Learned estimates of DFT results for materials that may not exist:

Calculations on Y2LiSbBr2ClF in No. 2 with ML-HSE yield an estimated band gap of 1.3 eV.

Calculations on LiAl7Cr7Sb8TeO48 in Cmm2 with ML-r2SCAN+U yield a shear modulus of 123 GPa.

With ML-r2SCAN+rVV10, we obtain for the (120) surface of zinc lead nitride (ZnPbN2) in No. 33 an ionization energy of 5.2 eV.

With ML-r²SCAN, we obtain for GaAl3Mn2Sr2O12 in No. 14 an estimated band gap of 2.5 eV.

Calculations on the (131) surface of CuZnScTe3 in C2/m with ML-r2SCAN+rVV10 yield an ionization energy of 5.0 eV.

With ML-HSE, we obtain for intermetallic Li3Mg2Sc5Au30 in No. 123 an estimated band gap of 0.0 eV.

Calculations on the (0001) surface of scandium indium oxide (Sc3In5O12) in No. 148 with ML-r²SCAN yield an ionization energy of 6.3 eV.

With ML-evGW0, we obtain for barium tin oxide (Ba6SnO8) in No. 225 an estimated band gap of 3.8 eV.

With ML-r2SCAN+rVV10, we obtain for monolayer Bi2Se3 on Ir(100) a unrelaxed work of separation of 3.3 J/m².

Calculations on the NbSe2–α-In2Se3 monolayer (tetrahedral In down) interface with ML-r2SCAN+rVV10 with HSE06 band edges (remark: this method failed a lab check) yield an electron barrier of 1.3 eV.

Calculations on the YLuO3/BiScO3 interface on NaSbO3(001) with an ML model of a dielectric-dependent hybrid + SOC (remark: this method failed a lab check) yield an electron barrier from the first layer into the second of -2.4 eV.

With ML-HSE, we obtain for magnesium tin silicide (Mg6Sn2Si) in No. 189 an estimated band gap of 0.0 eV.